ML-r2SCAN+rVV10 shifted to the HSE06 gap predicts that Cl4 Cu2 Na1 Rb1 (I222) has an energy at which direct absorption first reaches 1 per micrometre of 4.71 eV.
ML-r2SCAN+rVV10 shifted to the HSE06 gap gives Ga2 Se6 Sn1 Sr1 (C2/c) an energy at which direct absorption first reaches 1 per micrometre of 1.04 eV.
ML-r2SCAN shifted to the HSE06 gap gives O5 P1 Ta1 (Pnma) an energy at which direct absorption first reaches 1 per micrometre of 4.86 eV.
ML-r2SCAN shifted to the HSE06 gap gives B2 O6 Rb3 Y1 (P-3m1) an energy at which direct absorption first reaches 1 per micrometre of 5.83 eV.
ML-r2SCAN shifted to the HSE06 gap gives As2 Ca3 Sb2 Y2 (P2$_{1}$/c) an energy at which direct absorption first reaches 1 per micrometre of 1.05 eV.
ML-r2SCAN+rVV10 shifted to the HSE06 gap gives At5 F10 Rb6 Tl9 (P2$_{1}$/m) an energy at which direct absorption first reaches 1 per micrometre of 2.89 eV.
ML-r2SCAN+rVV10 shifted to the HSE06 gap predicts that Al2 As1 P1 (R3m) has an energy at which direct absorption first reaches 1 per micrometre of 3.08 eV.
ML-r2SCAN shifted to the HSE06 gap gives Cr2 Mg3 O9 (Pnma) an energy at which direct absorption first reaches 1 per micrometre of 3.87 eV.
ML-r2SCAN+rVV10 shifted to the HSE06 gap predicts that C9H14FBa3O3 (P-1) has an energy at which direct absorption first reaches 1 per micrometre of 5.73 eV.
ML-r2SCAN shifted to the HSE06 gap predicts that Ag1 As1 O4 Pd1 (Imma) has an energy at which direct absorption first reaches 1 per micrometre of 2.27 eV.
ML-r2SCAN shifted to the HSE06 gap predicts that Ag1 F6 In1 Zn1 (P4$_{2}$nm) has an energy at which direct absorption first reaches 1 per micrometre of 4.15 eV.
ML-r2SCAN shifted to the HSE06 gap gives Ba2 La2 O12 Sr1 Ti3 (C2) an energy at which direct absorption first reaches 1 per micrometre of 3.97 eV.
ML-r2SCAN shifted to the HSE06 gap predicts that Cs2NaTlO3 (P21/c) has an energy at which direct absorption first reaches 1 per micrometre of 2.94 eV.
ML-r2SCAN+rVV10 shifted to the HSE06 gap gives K1 Mn1 Te3 Y1 (Cmcm) an energy at which direct absorption first reaches 1 per micrometre of 2.34 eV.
ML-r2SCAN shifted to the HSE06 gap predicts that In1 La1 O6 W1 (P-31c) has an energy at which direct absorption first reaches 1 per micrometre of 4.47 eV.
ML-r2SCAN+U shifted to the HSE06 gap predicts that MgNiP2O7 (C2) has an energy at which direct absorption first reaches 1 per micrometre of 5.80 eV.
ML-r2SCAN shifted to the HSE06 gap gives ZrTiIr2Sb2 (Pm) an energy at which direct absorption first reaches 1 per micrometre of 2.28 eV.
ML-r2SCAN+U shifted to the HSE06 gap gives Ca1 O6 Sb1 W1 (C2/c) an energy at which direct absorption first reaches 1 per micrometre of 1.91 eV.
ML-r2SCAN+rVV10 shifted to the HSE06 gap predicts that C$_{2}$H$_{6}$CdO$_{6}$ (P1) has an energy at which direct absorption first reaches 1 per micrometre of 6.53 eV.
ML-r2SCAN+U shifted to the HSE06 gap gives BaZnO3 (P63/mmc) an energy at which direct absorption first reaches 1 per micrometre of 2.81 eV.
ML-r2SCAN+U shifted to the HSE06 gap gives Ce1 F8 Li2 Mo1 (P-1) an energy at which direct absorption first reaches 1 per micrometre of 5.85 eV.
ML-r2SCAN+U shifted to the HSE06 gap predicts that Ca3 Cu4 O7 (Cmmm) has an energy at which direct absorption first reaches 1 per micrometre of 3.32 eV.
ML-r2SCAN+rVV10 shifted to the HSE06 gap gives As1 Bi1 Cu2 K4 (Amm2) an energy at which direct absorption first reaches 1 per micrometre of 2.08 eV.
ML-r2SCAN+rVV10 shifted to the HSE06 gap gives Fr$_{2}$CsH$_{12}$C$_{3}$N$_{9}$ (Cmcm) an energy at which direct absorption first reaches 1 per micrometre of 5.52 eV.
ML-r2SCAN+U shifted to the HSE06 gap predicts that B2 Cu1 F8 (C2/m) has an energy at which direct absorption first reaches 1 per micrometre of 5.58 eV.
ML-r2SCAN+rVV10 shifted to the HSE06 gap gives Ag3 Cl12 In2 Na3 (R-3c) an energy at which direct absorption first reaches 1 per micrometre of 3.88 eV.
ML-r2SCAN+U shifted to the HSE06 gap predicts that Ba1 Co2 O8 Te2 (C2/c) has an energy at which direct absorption first reaches 1 per micrometre of 4.16 eV.
ML-r2SCAN shifted to the HSE06 gap predicts that Au1 Cu3 In1 Mg2 S10 Y3 (P1) has an energy at which direct absorption first reaches 1 per micrometre of 2.22 eV.
ML-r2SCAN shifted to the HSE06 gap predicts that RbNaPuO4 (Cmcm) has an energy at which direct absorption first reaches 1 per micrometre of 2.90 eV.
ML-r2SCAN shifted to the HSE06 gap + spin-orbit coupling gives Au1 Rb2 Sb1 (Cmcm) an energy at which direct absorption first reaches 1 per micrometre of 1.73 eV.
ML-r2SCAN+rVV10 shifted to the HSE06 gap predicts that C13H8BrPS3 (P-1) has an energy at which direct absorption first reaches 1 per micrometre of 3.33 eV.
ML-r2SCAN shifted to the HSE06 gap predicts that Ca1 F1 La1 O4 (Cmcm) has an energy at which direct absorption first reaches 1 per micrometre of 5.34 eV.